compound	space group	system	method	ionization potential (IP) [eV]
CsGaH8N4(001) slab	P4/n, #85	from the bulk band edges	ML-r2SCAN+rVV10	4.42
Hg2INaO6(102) slab	P21/c, #14	from the bulk band edges	ML-HSE06	7.67